Properties predicted by machine learning for materials that may not exist:

compound; space group; method; absorption cross section per unit volume of a small sphere in water from 400 to 700 nm [μm²/μm³]
orthorhombic Ru3ZnIr4; Pmmm, no. 47; ML-r2SCAN meta-GGA; 7.06
orthorhombic Y3Mg4Pd4; Immm, no. 71; ML-r2SCAN meta-GGA; 27.4
orthorhombic Y2CoGa; Amm2, no. 38; ML-r2SCAN meta-GGA; 21.8
monoclinic Sc6AuAs2Te3; C2/m, no. 12; ML-r2SCAN meta-GGA; 13.1
CaLaBi; P4/nmm; ML-r2SCAN+rVV10; 12.2
orthorhombic Ba3Ga11; Immm, no. 71; ML-r2SCAN meta-GGA; 12.3
hexagonal Rh3B; P6_322, no. 182; ML-r2SCAN meta-GGA; 13.4
cubic MgAs; Fm-3m, no. 225; ML-r2SCAN meta-GGA; 26.1
hexagonal Sr2CaNi3Ge6Pt6; P6/mmm, no. 191; ML-r2SCAN meta-GGA; 21.4
tetragonal Sc5LiZn4; P4/mmm, no. 123; ML-r2SCAN meta-GGA; 19.6
orthorhombic Ni12IrHg5; Immm, no. 71; ML-r2SCAN meta-GGA; 17.7
Y3Mg4Cu2Ag2Au9; Immm; ML-r2SCAN meta-GGA; 25.8
Y5Ru4Pd; P4/mmm; ML-r2SCAN meta-GGA; 20.1
tetragonal HfTi2AuRu; P4/mmm, no. 123; ML-r2SCAN meta-GGA; 12.5
orthorhombic Zn6Ir5In; Cmmm, no. 65; ML-r2SCAN meta-GGA; 17.9
tetragonal Ir2ZnSn; P4/mmm, no. 123; ML-r2SCAN meta-GGA; 16.6
trigonal Y6Sn6Bi2Se7S; P312, no. 149; ML-r2SCAN+rVV10; 13.0
monoclinic La4IrRu; P2_1/m, no. 11; ML-r2SCAN meta-GGA; 15.1
tetragonal LaPdNiSi; P4/nmm, no. 129; ML-r2SCAN meta-GGA; 20.4
LaSc3BeFe5Pt8; P3m1; ML-r2SCAN meta-GGA; 14.9
orthorhombic Sr4AlBi; Pmmn, no. 59; ML-r2SCAN meta-GGA; 21.1
trigonal Zr6N; P-31m, no. 162; ML-r2SCAN meta-GGA; 13.8
rhombohedral Sc6Zn2N; R-3, no. 148; ML-r2SCAN meta-GGA; 20.8
hexagonal La3Pt2AuMg3; P-62m, no. 189; ML-r2SCAN meta-GGA; 24.4
tetragonal Ti2Ir2Rh2InZn; P-4m2, no. 115; ML-r2SCAN meta-GGA; 8.79
orthorhombic LaCu2Te2; Cmcm, no. 63; ML-r2SCAN meta-GGA; 11.3
rhombohedral Ta2Mn3Rh; R-3m, no. 166; ML-r2SCAN meta-GGA; 10.8
orthorhombic Ca2AgAu; Amm2, no. 38; ML-r2SCAN meta-GGA; 36.5
Co2In; I4/mcm; ML-r2SCAN meta-GGA; 16.6
tetragonal Nb4InAu3; P4/mmm, no. 123; ML-r2SCAN meta-GGA; 14.9
Mg9In6Co3Sn2; I41/amd; ML-r2SCAN meta-GGA; 10.8
orthorhombic Ca3Y2Mg12; Cmcm, no. 63; ML-r2SCAN meta-GGA; 23.8